Estimated by a model fitted to DFT

{"compound": "baddeleyite (ZrO2)", "system": "Be_Zr-Ga_Zr pair", "method": "surrogate HSE", "binding energy of the complex (Be_Zr⁻² + Ga_Zr⁻¹ ⇌ (Be_Zr–Ga_Zr)⁻³, positive = bound) [eV]": 0.02}
{"compound": "corundum (Al2O3)", "system": "Ti_Al-Mn_i pair", "method": "surrogate HSE", "binding energy of the complex (Ti_Al⁺¹ + Mn_i⁺³ ⇌ (Ti_Al–Mn_i)⁺⁴, positive = bound) [eV]": -1.14}
{"compound": "β-Ga2O3", "space_group": "C2/m", "system": "Y on Ga's site next to a vacancy of O", "method": "ML-estimated HSE", "binding energy of the complex (Fermi level at the host's own trapped hole's level, positive = bound) [eV]": 0.21}
{"compound": "4H-SiC", "system": "Be_C-N_i pair", "method": "ML-HSE", "binding energy of the complex (neutral defects, positive = bound) [eV]": 3.08}
{"compound": "bixbyite In2O3", "system": "Cd_In-N_O pair", "method": "ML-predicted HSE", "binding energy of the complex (neutral defects, positive = bound) [eV]": 1.46}
{"compound": "diamond (C)", "system": "Mo_C-C_i pair", "method": "ML-predicted HSE", "binding energy of the complex (Mo_C⁺¹ + C_i⁰ ⇌ (Mo_C–C_i)⁺¹, positive = bound) [eV]": 3.85}
{"compound": "HfO2", "space_group": "Pca2_1", "system": "Sr_Hf-Be_i pair", "method": "ML-estimated HSE", "binding energy of the complex (neutral defects, positive = bound) [eV]": 7.37}